Formula  Space group  System  Method  Remark  Result
C₅H₄CdN₁₀  P1̄  -  ML-HSE06 with spin-orbit coupling where it matters, averaged at 300 K, over all directions  -  average hole effective mass (HSE06) 6 m₀
TlVCl6  C2/c  -  ML-r²SCAN+rVV10  -  formation energy from the elements -1.3 eV per atom
LaIrGa₃(110) surface  I4mm  -  ML-DFT (LDA)  -  workfunction 4.1 eV
AlAs/Ga₀.₇₅Al₀.₂₅As interface on a (001) GaAs₀.₀₆₂₅P₀.₉₃₇₅ substrate  -  -  ML-HSE06 + SOC  this method failed a lab check  ΔEc (second layer relative to the first layer) 0.4 eV
NaYMgMoO₆  Pc  vacant O site (Va_{O})  ML-DD-RSH-CAM  further charges may be stable  (0/-) CTL above the VBM 4.8 eV
amorphous Ti79Mg21 oxide  -  -  ML-DFT-r2SCAN  a learned potential made the glass  static dielectric constant ε0 27
beta-Li₃Sb  -  -  ML-DFT-r2SCAN  -  static dielectric constant 22
LiLuTh₃Zn₃F₂₂  C2/c  -  ML-DFT-r2SCAN  -  formation energy from the elements -3.7 eV per atom